Formula; Symmetry; System; Method; Remark; Result
Si0.90625Sn0.09375/Sn on Si(001); -; -; ML-HSE06 with spin–orbit coupling; this method failed a lab check; hole barrier from the first layer into the second layer -0.8 eV
Sc2Ta4Ga3C3; No. 15; -; ML-r2SCAN meta-GGA; -; plasma frequency 2.8 eV
CsLiTe; P4/nmm; -; ML-HSE06 hybrid DFT; -; estimated bandgap 3.0 eV
β-In2O3/β-Al1.25In0.25Ga0.5O3 on β-Al0.5In0.25Ga1.25O3(010); -; -; an ML model of a dielectric-dependent hybrid with spin–orbit coupling; this method failed a lab check; electron barrier from the first layer into the second layer 2.1 eV
In6WO12; No. 148; W vacancy (VW), at the allowed chemical potentials that minimize its formation energy; ML-r2SCAN with HSE06 band edges; further charges may be stable; defect formation energy at mid-gap 7.8 eV
Al2O3; No. 167; Ti substituting for Al (TiAl); ML-PBE0; further charges may be stable; E(+1/0) - E_VBM 4.4 eV
amorphous La75Ca25 oxide; -; -; ML-r2SCAN meta-GGA; a learned potential made the glass; dielectric constant κ (static) 23
Sr2GdOsO6; C2/m; (001) surface, from the bulk band edges; ML-r2SCAN meta-GGA; -; ionization potential (IP) 2.3 eV
ZnMnN2; No. 33; Zn diffusion via vacancies, path: the easiest; ML-r2SCAN on a learned potential's paths; -; diffusion energy barrier 0.9 eV
NaCrTiO4; No. 74; -; ML-r2SCAN+U; -; modulus of rigidity (G) 58 GPa
TmTlNi6Bi11(170); No. 63; -; ML-RPBE; -; ΔE_ads(HCOO) at the RPBE level -1.7 eV
a-Al2O3–largely disordered Zr3Ni interface, with 2 O/nm² at the interface; -; -; ML-r2SCAN meta-GGA; a learned potential made the glass; unrelaxed work of adhesion 3.6 J/m²
amorphous Al56Si38Sr6 oxynitride with 30% N; -; -; ML-HSE06 hybrid DFT; a learned potential made the glass; estimated band gap (tail states included) 4.3 eV
YRu3In2; Pm-3m; -; ML-r2SCAN meta-GGA; -; plasma frequency 4.6 eV
Er3Si5/diamond (111) Schottky contact; -; -; ML-r2SCAN meta-GGA; -; interfacial energy per unit area (γ_int) 2.7 J/m²
GdGaTe3; No. 62; -; ML-r2SCAN+U; -; modulus of rigidity (G) 17 GPa